Estimated by a model fitted to DFT

Ni₂B(211) with a TiSb₂(110) overlayer
functional: ML-r²SCAN+rVV10
work of separation: 2.8 J/m²

InNbO₄(010) with a Ta₂N(11-2-1) overlayer
functional: ML-r²SCAN+rVV10
remark: this method failed a lab check: work of separation
work of separation: 2.34 J/m²

Fm-3m Ni(100) on Im-3m Ir3Ge7(100)
functional: ML-r²SCAN+rVV10
work of separation: 3.56 J/m²

AgMg(110)/monoclinic tungsten trioxide-structured WO₃(001) interface
functional: ML-r²SCAN+rVV10
remark: this method failed a lab check: a work of adhesion's change between two substrates
work of separation: 1.43 J/m²

ZnSe₂(100) with a TmIn₃(100) overlayer
functional: ML-r²SCAN+rVV10
remark: this method failed a lab check: work of separation
work of separation: 2.25 J/m²

Nb₃S₄(11-20) with a Pd₂Si(0001) overlayer
functional: ML-r²SCAN+rVV10
work of separation: 1.31 J/m²

α-W(111) with a Rh(100) overlayer
functional: ML-r²SCAN+rVV10
work of separation: 5.51 J/m²

V₂O₅(001) with a PtSn₂(110) overlayer
functional: ML-r²SCAN+rVV10
remark: this method failed a lab check: work of separation
work of separation: 0.68 J/m²

R-3c Ni3C(01-12) on P63/mmc BaNiO3(11-20)
functional: ML-r²SCAN+rVV10
remark: this method failed a lab check: work of separation
work of separation: 1.88 J/m²

Al(100) with a Hf₂Si(001) overlayer
functional: ML-r²SCAN+rVV10
work of separation: 3.73 J/m²

Pm-3m LaMg(110) on Ibam Ti6Ge5(011)
functional: ML-r²SCAN+rVV10
work of separation: 2.12 J/m²

OsAs₂(010) with a V₃B₄(001) overlayer
functional: ML-r²SCAN+rVV10
remark: this method failed a lab check: work of separation
work of separation: 3.21 J/m²

SrHg(110) with a HgIn(11-20) overlayer
functional: ML-r²SCAN+rVV10
work of separation: 1.41 J/m²

Nb₃Ge(100) with a PdHg(101) overlayer
functional: ML-r²SCAN+rVV10
work of separation: 2.8 J/m²

Ir(111) with a ZrGe(001) overlayer
functional: ML-r²SCAN+rVV10
work of separation: 3.98 J/m²

InGaSb₂(100) [zincblende (110)] with a GeF₂(011) overlayer
functional: ML-r²SCAN+rVV10
work of separation: 0.25 J/m²